A fitted model's guesses for materials that may not exist.

The (111) surface of Ga2PdO5 [C2/c, monoclinic] (from the bulk band edges) was studied in ML-r2SCAN, where its IP equals 7.00 eV.
Within ML-HSE06, the (10-14) surface of CsYS2 [R-3m] (from the bulk band edges) is found to have an IP of 4.98 eV.
Within ML-r2SCAN, the (100) surface of Ga3Zn4B3O13 [P-43n, cubic] (from the bulk band edges) is found to have an IP of 7.48 eV.
The (11-2) surface of Ru2Y5O12 [C2/m, monoclinic] (from the bulk band edges) was studied in ML-r2SCAN, where its IP equals 5.42 eV.